Estimates, from a fitted model

For each compound: ML-estimated second-order elastic constant C44 [GPa]; ML-estimated volume per atom [Å³]; ML-estimated Debye temperature [kelvin]; ML-estimated bulk modulus [gigapascals]
Ga6NiRu2 69 14.68 365 140
TiGdV 25.0 20.8 236 65
P4/nmm PrOF 53 15.23 383 120
AgPb4BrO4 14.5 21.8 143 26
LiClO3 13.4 12.67 352 27
K3BaSbF8 12.1 18.00 236 27
Cu0.99Au0.01 76 11.82 339 140
Al0.096Ga0.704Co6.32W0.88 147 11.60 429 210
Ti0.8V0.2 44.1 16.77 294 110
Ru0.9Co0.1 181 13.42 515 300
Hf4Na 40.7 23.5 212 70
I4/mcm W5PB2 165 12.27 407 330
LiZnF3 40.6 10.26 464 79
MgAl5AsO11 102 10.31 755 170
Mo0.9Ta0.1 107 15.72 430 260
Im-3m Ta0.3W0.7 125 16.44 344 280
TiAlRh2 103 14.05 408 210
Pt0.6Au0.4 56 15.74 217 230
Re0.6Sr0.4 19.7 24.4 192 72
BaSbS2I 13.5 31.4 170 25
P-62m Sc3Pd5 51 16.67 278 130
Sn3Te4 14.6 31.7 148 34
Al0.727Be0.142Cu2.9492Ge0.1818 64 12.31 356 130
TiSiO4 87 10.76 727 170
Al0.72Cd0.08Co6.32W0.88 150 11.65 442 210
Im-3m Mo3Sb5.27Te1.73 75 22.4 284 110
Rb2SeI6 8.0 41.1 109 14
Ir1.5Ru3.5SiSb2 82 15.33 302 230
R-3m MoN2 125 10.07 663 280
Sc0.2838Si8Sn0.6622Cu3.934 62 16.03 459 110
HI2 5.0 32.4 107 7.8
Hf0.5Zr0.5 44.8 22.8 238 100